Neither calculated nor measured, every value below is a machine-learned model's estimate of what the named method would find. Some random noise has been added.

The predicted total binding energy (neutral cluster relative to all its separate neutral parts, positive if bound) for a dopant-vacancy complex of composition Te2S2V in Si, using surrogate HSE06, is 10.8 eV.
If you need the pairing energy (isolated neutral defects minus neutral pair, positive if bound) for the first-neighbour pair formed by interstitial Na and the Ge vacancy in germanium, surrogate HSE06 gives 1.3 eV.
The incremental interstitial binding energy that surrogate HSE06 assigns to the Cu_i defect trapped by a complex of one vacancy and four Be on adjoining lattice sites in silicon (remark: all defects neutral) is 2.37 eV.
Modelling the Mo interstitial trapped by a vacancy with four Sn on neighbouring lattice sites in silicon (remark: all defects neutral) with surrogate HSE06, one finds that the binding energy of the added interstitial is 1.7 eV.
For the neutral-state binding energy of Co substituting for Si next to substitutional Zr in Si (Fd-3m), surrogate HSE06 yields about 1.6 eV.
For the interstitial-to-cluster binding energy for a single Pd interstitial held at a vacancy decorated with three P on adjacent substitutional sites in Si (Fd-3m) (remark: all defects neutral), the surrogate HSE06 value is about 3.1 eV.
Entry for a vacancy with three As on neighbouring lattice sites in Ge after capturing Au at an interstitial site: surrogate HSE06 interstitial binding energy (relative to the existing neutral cluster and a distant neutral interstitial, positive if bound) = about 3.6 eV.
The surrogate HSE06 functional places the interstitial detachment energy (cost of moving the added interstitial far from the cluster, all species neutral) for a vacancy whose nearest neighbours include one C in silicon after capturing the Pt_i defect at 5.1 eV.
For germanium containing a single S interstitial attached to the Te4V cluster, the surrogate HSE06 trap binding energy (last interstitial only, all species neutral, positive if trapped) is about 0.86 eV.
Within surrogate HSE06, the defect-pair binding energy (all species neutral, positive for attraction) for a pair of adjacent defects in SiGe comprising Hf at an interstitial site and a single Fe interstitial comes to 1.6 eV.
For Na at a site normally held by Si paired with interstitial Hf at nearest-neighbour distance in silicon, surrogate HSE06 gives the binding energy (drop in energy from two distant neutral defects to one neutral pair) as 2.7 eV.
Modelling a complex of one vacancy and two Ga and two Be on adjoining lattice sites in germanium (remark: all defects neutral) with surrogate HSE06, one finds that the total binding energy is 2.1 eV.
If surrogate HSE06 is used for the 1NN complex of one Hf atom in place of a host Si atom with substitutional P in Si (Fd-3m), the resulting binding energy (cost of moving the two defects far apart, all species neutral) is about 1.0 eV.
Our surrogate HSE06 estimate of the interstitial-to-cluster binding energy for Si containing an extra Cl atom between lattice sites attached to the vacancy-dopant cluster Te4V (remark: all defects neutral) is 0.71 eV.
